Rough figures, taken from calculations and perturbed at random

Q: What does approximate HSE06 hybrid DFT give for the C_Ga defect in hexagonal gallium(III) nitride?
A: The charge-state transition level (1+/2+) under the CBM is 3.56 eV.

Q: What does approximate HSE06 hybrid DFT give for the C_S–Re_Mo complex in molybdenite (molybdenum disulphide) (space group P6_3/mmc, hexagonal)?
A: The charge-state transition level (1-/0) referenced to the VBM is 1.22 eV.

Q: What does approximate HSE06 hybrid DFT give for the Ca_Hf–In_Hf complex in monoclinic hafnia (space group P2_1/c, monoclinic) (remark: the host may rearrange around Ca_Hf–In_Hf(0); the host may rearrange around Ca_Hf(0))?
A: The binding energy of the complex (> 0 is attractive) for Ca_Hf[0] + In_Hf[0] -> (Ca_Hf–In_Hf)[0] is 0.87 eV.

Task: estimate the approximate HSE06 hybrid DFT result for the Si_La–Sr_La complex in A-type lanthana.
Answer: binding energy of the complex (> 0 is attractive) for Si_La[1+] + Sr_La[1-] -> (Si_La–Sr_La)[0] 0.69 eV

Task: estimate the approximate HSE06 hybrid DFT result for the V_P defect in cubic gallium(III) phosphide (remark: v_P can rearrange into a lower defect).
Answer: charge-state transition level (1-/1+) under the CBM 0.68 eV

Task: estimate the approximate HSE06 hybrid DFT result for a vacancy of Ge next to interstitial H in rutile GeO2 (space group P42/mnm) (remark: the host may rearrange around v_Ge–H_i(+1); the host may rearrange around v_Ge–H_i(0); v_Ge–H_i can rearrange into a lower defect).
Answer: charge-state transition level (0/1+) referenced to the VBM 1.5 eV

Task: estimate the approximate HSE06 hybrid DFT result for the Ta_Sn–V_Sn complex in rutile stannic oxide (remark: Ta_Sn–v_Sn(+2) can rearrange into a lower defect; the host may rearrange around Ta_Sn–v_Sn(+2); a lower state of Ta_Sn–v_Sn(+2) may be missing; Ta_Sn–v_Sn can rearrange into a lower defect; v_Sn(0) can rearrange into a lower defect; the host may rearrange around v_Sn(0); v_Sn can rearrange into a lower defect).
Answer: binding energy of the complex (> 0 is attractive) for Ta_Sn[1+] + V_Sn[0] + h⁺ -> (Ta_Sn–V_Sn)[2+] 2.23 eV

Task: estimate the approximate HSE06 hybrid DFT result for the Y_Ca–H_i complex in fluorite calcium fluoride (remark: the host may rearrange around Y_Ca–H_i(-1); the host may rearrange around Y_Ca–H_i(-2)).
Answer: charge-state transition level (2-/1-) referenced to the VBM 9.17 eV

Q: What does approximate HSE06 hybrid DFT give for the P_Se–V_W complex in 2H-tungsten diselenide (space group P6_3/mmc, hexagonal) (remark: P_Se–v_W can rearrange into a lower defect)?
A: The binding energy of the complex (> 0 is attractive) for P_Se[1-] + V_W[0] -> (P_Se–V_W)[1-] is 0.44 eV.

Q: What does approximate HSE06 hybrid DFT give for the Al_Si–Pt_Si complex in diamond cubic silicon (space group Fd-3m, cubic)?
A: The charge-state transition level (0/1+) referenced to the VBM is 0.51 eV.

Task: estimate the approximate HSE06 hybrid DFT result for the Ga_Cd–Na_Cd complex in sphalerite-type cadmium telluride.
Answer: binding energy of the complex (> 0 is attractive) for neutral pair from neutral constituents 1.98 eV

Q: What does approximate HSE06 hybrid DFT give for S on N's site next to a vacancy of Al in wurtzite AlN (space group P63mc) (remark: S_N–v_Al can rearrange into a lower defect)?
A: The charge-state transition level (2-/1-) referenced to the VBM is 2.32 eV.

Task: estimate the approximate HSE06 hybrid DFT result for the C_O–F_i complex in quartz (silicon dioxide) (space group P3_221, trigonal) (remark: C_O–F_i can rearrange into a lower defect; F_i can rearrange into a lower defect).
Answer: binding energy of the complex (> 0 is attractive) for C_O[0] + F_i[1-] -> (C_O–F_i)[1-] 0.8 eV

Q: What does approximate HSE06 hybrid DFT give for the Mg_Hf–Y_Zr complex in HZO (space group Pc, monoclinic) (alloy with ordered site occupancy) (remark: the host may rearrange around Mg_Hf–Y_Zr(0); the host may rearrange around Mg_Hf(+1); a lower state of Mg_Hf(+1) may be missing)?
A: The binding energy of the complex (> 0 is attractive) for Mg_Hf[1+] + Y_Zr[1-] -> (Mg_Hf–Y_Zr)[0] is 0.35 eV.

Task: estimate the approximate HSE06 hybrid DFT result for interstitial Ge (Ge_i) diffusion in zincblende gallium(III) arsenide (neutral).
Answer: 3D migration barrier 0.71 eV

Q: What does approximate HSE06 hybrid DFT give for the Hf_In–O_i complex in IGZO (space group P2/m, monoclinic) (alloy with ordered site occupancy)?
A: The binding energy of the complex (> 0 is attractive) for Fermi energy at the valence band edge is 0.13 eV.

Q: What does approximate HSE06 hybrid DFT give for the O_C–V_C complex in 4H-silicon carbide (space group P6_3mc, hexagonal)?
A: The charge-state transition level (0/1+) referenced to the VBM is 2.08 eV.

Task: estimate the approximate HSE06 hybrid DFT result for the Be_C–Si_C complex in cubic diamond (carbon).
Answer: binding energy of the complex (> 0 is attractive) for Be_C[2-] + Si_C[0] -> (Be_C–Si_C)[2-] -1.91 eV

Task: estimate the approximate HSE06 hybrid DFT result for Ga on Zn's site next to Si on Zn's site in wurtzite ZnO (space group P63mc).
Answer: binding energy of the complex (> 0 is attractive) for Ga_Zn[1+] + Si_Zn[2+] -> (Ga_Zn–Si_Zn)[3+] -0.94 eV

Q: What does approximate HSE06 hybrid DFT give for the N_O–P_Si complex in hafnon (hafnium orthosilicate)?
A: The charge-state transition level (2-/0) referenced to the VBM is 6.3 eV.

Task: estimate the approximate r2SCAN meta-GGA result for B migration by the vacancy mechanism in Ge (space group Fd-3m) (diamond-cubic, on Ge's site, paired with a vacancy of Ge, charge -2, unpaired electrons: 1) (remark: The search reached its limit of time before it had tried every likely hop, so a lower path is likelier than usual; At the lowest form or the saddle a carrier is only weakly bound, and spreads over much of the supercell).
Answer: 3D migration barrier 2.76 eV

Task: estimate the approximate HSE06 hybrid DFT result for Mn migration by the interstitial mechanism in Al2O3 (space group C2/m) (θ-phase, charge 0, unpaired electrons: 3).
Answer: migration energy barrier along the [0 1 0] direction 0.08 eV

Task: estimate the approximate HSE06 hybrid DFT result for the V_O–H_i complex in rutile titania (space group P4_2/mnm, tetragonal) (remark: sensitive to the host's soft mode; v_O–H_i(+3) may not be converged).
Answer: binding energy of the complex (> 0 is attractive) for V_O[2+] + H_i[1+] -> (V_O–H_i)[3+] 0.32 eV

Task: estimate the approximate HSE06 hybrid DFT result for the V_O–V_O complex in rhombohedral perovskite LAO.
Answer: charge-state transition level (1+/2+) referenced to the VBM 3.55 eV

Q: What does approximate HSE06 hybrid DFT give for interstitial Zn (Zn_i) diffusion in hexagonal boron nitride (+2 charge state)?
A: The barrier to migration along the (0 0 1) plane is 0.62 eV.

Task: estimate the approximate HSE06 hybrid DFT result for the V_W defect in tungstenite (tungsten disulphide) (space group P6_3/mmc, hexagonal).
Answer: charge-state transition level (1-/0) referenced to the VBM 0.27 eV

Task: estimate the approximate HSE06 hybrid DFT result for the N_Te–N_Te complex in zinc telluride (space group F-43m, cubic).
Answer: binding energy of the complex (> 0 is attractive) for Fermi energy at mid-gap -0.63 eV

Q: What does approximate HSE06 hybrid DFT give for the V_Al defect in zincblende aluminum arsenide (space group F-43m, cubic) (remark: v_Al can rearrange into a lower defect)?
A: The charge-state transition level (1-/0) referenced to the VBM is 1.09 eV.

Q: What does approximate HSE06 hybrid DFT give for Mo on In's site next to N on O's site in bixbyite In2O3 (space group Ia-3)?
A: The binding energy of the complex (> 0 is attractive) for neutral pair from neutral constituents is 3 eV.

Task: estimate the approximate HSE06 hybrid DFT result for the C_O–Li_Ga complex in β-gallium(III) oxide (remark: C_O–Li_Ga(+4) has rearranged away from the named sites).
Answer: binding energy of the complex (> 0 is attractive) for C_O[4+] + Li_Ga[0] -> (C_O–Li_Ga)[4+] 6.85 eV

Task: estimate the approximate HSE06 hybrid DFT result for the C_P–V_In complex in ZB indium(III) phosphide (remark: C_P–v_In can rearrange into a lower defect; v_In can rearrange into a lower defect).
Answer: binding energy of the complex (> 0 is attractive) for Fermi energy at the conduction band edge -0.64 eV

Q: What does approximate HSE06 hybrid DFT give for Hf on Zr's site next to interstitial F in monoclinic ZrO2 (space group P21/c) (remark: Hf_Zr–F_i(+1) can rearrange into a lower defect; Hf_Zr–F_i can rearrange into a lower defect; F_i(+1) can rearrange into a lower defect; F_i can rearrange into a lower defect)?
A: The binding energy of the complex (> 0 is attractive) for Hf_Zr[0] + F_i[1+] -> (Hf_Zr–F_i)[1+] is 0.24 eV.